Values estimated by a neural network for known or invented materials (not calculations).

Compound, Space group, Case, Theory, Ionization energy [eV]
(11-20)-oriented rhombohedral Al10O16Zn surface, "R3m, #160", from the bulk band edges, ML-HSE06 hybrid DFT, 8.16
Ag2B2SeS3, C2, "(30-1) surface, from the bulk band edges", ML-r2SCAN meta-GGA, 5.66
(010)-oriented monoclinic LiSbSe2 surface, "C2/c, #15", from the bulk band edges, ML-r2SCAN+rVV10, 4.56
(110)-oriented tetragonal AlCsO4RbTl surface, "I-4, #82", from the bulk band edges, ML-r2SCAN meta-GGA, 4.13
(010)-oriented monoclinic Ag3Cl7Zr surface, "Cm, #8", from the bulk band edges, ML-HSE06 hybrid DFT, 7.47
(001)-oriented monoclinic O3RbTa surface, "C2/m, #12", from the bulk band edges, ML-r2SCAN meta-GGA, 4.51
(001)-oriented tetragonal GeH5Si surface, "P4/mmm, #123", from the bulk band edges, ML-HSE06 hybrid DFT, 5.85
Gd2Sc3In25S45, P-1, "(-111) surface, from the bulk band edges", ML-r2SCAN meta-GGA, 6.35
Mn5O8, P4/mnc, "(101) surface, from the bulk band edges", ML-r2SCAN+rVV10, 5.70
PbMn2F6, Pmn21, "(010) surface, from the bulk band edges", ML-HSE06 hybrid DFT, 6.84
(10-3)-oriented monoclinic InLa2S6Sc surface, "P21, #4", from the bulk band edges, ML-r2SCAN meta-GGA, 6.06
Ba2CaWN4, Fddd, "(101) surface, from the bulk band edges", ML-HSE06 hybrid DFT, 2.49
(01-12)-oriented rhombohedral CaF6Sn surface, "R-3, #148", from the bulk band edges, ML-r2SCAN meta-GGA, 10.54
(001)-oriented tetragonal In2MgP4Sn surface, "I-42m, #121", from the bulk band edges, ML-HSE06 hybrid DFT, 5.36
(102)-oriented tetragonal Au2BaSe4Sn surface, "P-421c, #114", from the bulk band edges, ML-r2SCAN+rVV10, 5.26
(150)-oriented orthorhombic Be2Nb2O7 surface, "Cmc21, #36", from the bulk band edges, ML-HSE06 hybrid DFT, 8.63
(001)-oriented orthorhombic CrO4P surface, "Cmcm, #63", from the bulk band edges, ML-HSE06 hybrid DFT, 6.95
(001)-oriented monoclinic Au2Gd2IrPTe5 surface, "P21/m, #11", from the bulk band edges, ML-HSE06 hybrid DFT, 5.16
K2WCl6, P-6, "(21-31) surface, from the bulk band edges", ML-HSE06 hybrid DFT, 6.26
(100)-oriented orthorhombic AlBa2BiS5 surface, "Pnma, #62", from the bulk band edges, ML-HSE06 hybrid DFT, 6.39
(011)-oriented monoclinic InNbS4 surface, "P2/c, #13", from the bulk band edges, ML-HSE06 hybrid DFT, 6.44
KLaTiS4, P21/m, "(110) surface, from the bulk band edges", ML-r2SCAN+rVV10, 5.99
In3CuAg2Ge3S12, I-4, "(100) surface, from the bulk band edges", ML-r2SCAN meta-GGA, 6.26
(102)-oriented monoclinic AlCa3P3 surface, "P21/c, #14", from the bulk band edges, ML-HSE06 hybrid DFT, 3.89